Surrogate-model predictions

crystal	method	separation work [J m⁻²]
Fm-3m Co₂MnSi(111)/Pm-3m PrMg(110) junction	ML-r2SCAN+rVV10	3.22
P-1 Fe₃Al₂Si₃(001)/Fddd RuGa₂(001) junction	ML-r2SCAN+rVV10	3.21